Estimated by a model fitted to DFT

1. tetragonal Sn(110)/orthorhombic LaRh(111): ML-r2SCAN+rVV10 work of separation 2.09 J/m²
2. rhombohedral KHoS₂(0001)/orthorhombic Rb₂Se₃(110): ML-r2SCAN+rVV10 work of separation 0.5 J/m²